Within ML-r²SCAN+rVV10, glassy Al0.62Ta0.2Hf0.18O1.79 (remark: a learned potential made the glass) is found to have a density of 5.82 g/cm3.

hexagonal ordered Hf0.2Zr0.8N (P63) was studied in ML-DFT (r2SCAN), where its bulk modulus equals 261 GPa.

The (10-1) surface of Pr2Sc8Ge2N7 (C2/c) was studied in ML-RPBE, where its N adsorption energy (RPBE) equals -1.04 eV.

monoclinic HfZr2Ni3PdAs4 (Pm) was studied in ML-DFT (r2SCAN), where its bulk modulus equals 146 GPa.

Within ML-r²SCAN+rVV10, glassy silicon germanium oxynitride (Ge/(Si+Ge) = 0.11, N/(N+O) = 0.06) (remark: a learned potential made the glass) is found to have a ΔE_form of -2.69 eV per atom.

Within ML-DFT (r2SCAN), the (11-1) surface of Li2TlB2Cl5F4 (C2/c) is found to have a VBM depth below vacuum of 7.54 eV.

Within ML-DFT (r2SCAN), the Cd3Pt/a-ZrO2 interface, interfacial oxygen 7 nm⁻² (remark: a learned potential made the glass; this method failed a lab check) is found to have an effective metal work function of 5.25 eV.

Within ML-r²SCAN with HSE06's shift, glassy hafnium aluminum strontium oxynitride (Al/(Hf+Al+Sr) = 0.24, Sr/(Hf+Al+Sr) = 0.1, N/(N+O) = 0.46) (remark: a learned potential made the glass; this method failed a lab check) is found to have an estimated band gap energy by the Tauc method of 3.49 eV.

The (110) surface of HgSe (F-43m) was studied in an ML model of the study of adsorption in HSE06+D4 (starting from r²SCAN's structures), where its HSE06-D4 adsorption energy of CO equals -0.21 eV.

triclinic MnTiF6 (manganese(II) hexafluorotitanate) (P-1) was studied in ML-hybrid DFT (HSE06), where its estimated band gap E_g equals 3.54 eV.

the (211) cubic Fe6ZrO8 surface (Fm-3m) was studied in an ML model of the study of adsorption in HSE06 (starting from r²SCAN's structures), where its E_ads(F) from HSE06 equals -1.57 eV.

Within ML-DFT (r2SCAN), tetragonal NdGaO3 (NGO) (P4/mbm) is found to have a hole effective mass m_h* of 1.54 m_e.

V2MoO8(010) (Cmm2) on top of CuInSe2(101) (I-42d) was studied in ML-r²SCAN+rVV10 with HSE06 band edges, where its VBO (V2MoO8 − CuInSe2) equals -1.51 eV.

the (110) tetragonal Nb4V17Zn9Rh2 surface (I4/mmm) was studied in ML-DFT (r2SCAN), where its WF equals 4.27 eV.

Fe diffusing interstitially in cubic ordered FeTe0.125Se0.875 (F-43m) (ion charge: 2, path: the easiest) was studied in ML-HSE06 on a learned potential's paths, where its diffusion barrier equals 0.84 eV.

cubic PtP4F12 (I-43m) was studied in ML-r²SCAN+rVV10 (remark: without LO-TO splitting), where its maximum zone-center phonon frequency (no LO-TO splitting) equals 946 cm-1.